To the reader: each result here is what a machine-learned model estimates the named functional would give, not a calculation or measurement. Some random noise has been added.

The value we adopt for the ML-predicted HSE06 hybrid DFT association energy (energy cost of separating the pair) for neutral defects of a calcium-on-indium substitution next to an interstitial gold atom (Ca_In–Auᵢ) in ZB InP is 1.82 eV.
If you need the binding energy (positive if they attract) (between neutral defects) for a complex of an interstitial boron atom and a sulfur-for-selenium substitution in zinc-blende ZnSe, ML-predicted HSE06 hybrid DFT gives about 1.47 eV.
The value we adopt for the ML-predicted HSE06 hybrid DFT E_b for neutral defects (positive = bound) of Be on Si's site next to vanadium on Si's site in diamond cubic Si (Fd-3m) is 1.8 eV.
For scheelite-type BaWO4(001) covered first with an amount of C equivalent to 2/3 ML and then with Au(111) (remark: this method failed a lab check: a work of adhesion's change between two substrates), the interfacial work of separation (both surfaces relaxed, impurity retained by the one that binds it more strongly) at the ML-predicted r2SCAN+rVV10 level of theory is 0.4 J m⁻².
If you need the binding energy (positive if they attract) (between neutral defects) for Mg_Ge–Zn_Ge in Ge, ML-predicted HSE06 hybrid DFT gives 0.9 eV.
The ML-predicted HSE06 hybrid DFT E_bind (neutral defects, positive if bound) for Cd on Ti's site next to Na on Sr's site in tetragonal SrTiO3 (I4/mcm) is 0.1 eV.
In the ML-predicted r2SCAN+rVV10 description of the Pd(001)/tugarinovite-type MoO2(100) interface with P at 1.10 monolayer coverage (remark: this method has passed no lab check, and failed one on pairs that react), the relaxed separation work is 1.0 J m⁻².
Here the work of separation (relaxed, with the impurity staying on whichever surface gives the lower energy) for Zn(0001) on ζ-Fe2N-type W2C(101) with O at a dose of 7.1e14 cm^-2 where the two meet (remark: this method has passed no lab check, and failed one on pairs that react) is given by ML-predicted r2SCAN+rVV10 as 1.1 J m⁻².
What does ML-predicted HSE06 hybrid DFT give for the interstitial binding energy (relative to the existing neutral cluster and a distant neutral interstitial, positive if bound) of the Na_i defect held at a vacancy decorated with two Sn on adjacent substitutional sites in silicon (Si)? about 1.6 eV.
The value we adopt for the ML-predicted r2SCAN meta-GGA relaxed interfacial work of separation of the interface between Mg(0001) and FeB-type TiB(101) containing an amount of O equivalent to 0.15 ML (remark: not checked against measurements) is about 2.35 J m⁻².
In the case of an extra Au atom between lattice sites trapped by a cluster of one As substituted next to a vacancy in germanium (Ge), the incremental binding energy (separate cluster and interstitial minus the combined complex, all neutral) from ML-predicted HSE06 hybrid DFT is 4.37 eV.
For a complex of the fluorine interstitial and the cobalt interstitial in zinc monoxide, we find the ML-predicted HSE06 hybrid DFT binding energy (positive if they attract) (between neutral defects) to be 3.7 eV.
Checked the ML-predicted HSE06 hybrid DFT binding energy (energy released on pairing) for neutral defects for the Mg-Sc pair (Mg(Sn)–Sc(Sn)) in α-SnO and got about 0.0 eV.
The ML-predicted r2SCAN meta-GGA data give the segregation energy (final minus initial energy as the dopant leaves the semiconductor interior for the best interface site) for interstitial C where Cd (hcp) meets Si(110) (remark: an idealized interface) as about -1.63 eV.
We consider the interface between Cu(001) and pseudobrookite-type Ta3N5(110) containing 13.3 S atoms per square nanometre (remark: not checked against measurements), for which the ML-predicted r2SCAN meta-GGA impurity-modified work of separation is about 0.1 J m⁻².
For a system consisting of a pair made of a carbon interstitial and a niobium interstitial in molybdenite (MoS₂) (P6₃/mmc), the ML-predicted HSE06 hybrid DFT pair binding energy (positive = bound) for neutral pair from neutral constituents is 1.91 eV.
The ML-predicted HSE06 hybrid DFT total complex binding energy (summed formation energies of the neutral constituents minus that of the neutral cluster) for the vacancy-dopant cluster CZnV in diamond cubic Si (No. 227) is about 2.31 eV.
For the cumulative binding energy of a vacancy whose nearest neighbours include one Se and two Sn in diamond-cubic Ge (Fd-3m) (remark: all defects neutral), ML-predicted HSE06 hybrid DFT yields 3.2 eV.
